{"formula": "Hf₇Al₂C₅", "sg": "R-3m, #166", "case": "(01-12) facet", "xc": "ML-r2SCAN", "energy of adsorption of HCOO (r²SCAN meta-GGA) [eV]": -3.6}
{"formula": "Ba2MgMoO6", "sg": "Fm-3m", "case": "(111) surface", "xc": "ML-RPBE", "RPBE ΔE_ads(*H) [eV]": -0.1}
{"formula": "Sn₅Hf₃N", "sg": "P6₃/mcm, #193", "case": "(10-12) facet", "xc": "ML-RPBE", "RPBE ΔE_ads(*H) [eV]": -0.4}
{"formula": "CaIrZn₂", "sg": "Pnma, #62", "case": "(101) facet", "xc": "ML-RPBE", "RPBE-calculated adsorption energy E_ads for OH [eV]": -1.1}
{"formula": "Ti₄Bi₂Ru₃O₁₉", "sg": "P2₁/c, #14", "case": "(100) facet", "xc": "ML-RPBE", "RPBE ΔE_ads(*S) [eV]": 0.7}
{"formula": "Sc2TiWN4", "sg": "Pmmn", "case": "(011) surface", "xc": "ML-r2SCAN", "H adsorption energy (r2SCAN) [eV]": -1.1}
{"formula": "TaCuB", "sg": "Cmcm, #63", "case": "(010) facet", "xc": "ML-RPBE", "RPBE ΔE_ads(*C) [eV]": 1.8}
{"formula": "Mg2CuAu4In", "sg": "R-3m", "case": "(01-12) surface", "xc": "ML-r2SCAN", "energy of adsorption of CH₃ (r²SCAN meta-GGA) [eV]": 0.8}
{"formula": "Rb2Mo3As3", "sg": "P-6m2", "case": "(10-11) surface", "xc": "an ML model of the study of adsorption in HSE06+D4 (starting from r²SCAN's structures)", "H adsorption energy (HSE06+D4) [eV]": -0.3}
{"formula": "HfGeO4", "sg": "P21/c", "case": "(111) surface", "xc": "ML-r2SCAN", "H adsorption energy (r2SCAN) [eV]": 0.0}
{"formula": "Li₃YSc₂Se₆", "sg": "C2/m, #12", "case": "(100) facet", "xc": "ML-RPBE", "RPBE ΔE_ads(*H) [eV]": 1.4}
{"formula": "Ca2Al2Ge", "sg": "Immm", "case": "(105) surface", "xc": "ML-RPBE", "RPBE ΔE_ads(*H) [eV]": -0.4}
{"formula": "Ti₄ZnGa₃", "sg": "Fmmm, #69", "case": "(010) facet", "xc": "an ML model of the study of adsorption in HSE06+D4 (starting from r²SCAN's structures)", "HSE06-D4 adsorption energy of CO [eV]": -2.5}
{"formula": "SrV₂", "sg": "P2₁/m, #11", "case": "(100) facet", "xc": "ML-r2SCAN", "O adsorption energy (r2SCAN) [eV]": -2.7}
{"formula": "TaNi₆Zn", "sg": "P4/mmm, #123", "case": "(111) facet", "xc": "ML-r2SCAN", "energy of adsorption of OH (r²SCAN meta-GGA) [eV]": -1.4}